Output of a DFT surrogate for real and hypothetical materials.

We ran ML-r²SCAN on LaRh2Si2 (I4/mmm) and found that its fraction of daylight transmitted by a 10-nm-thick film is 32 %.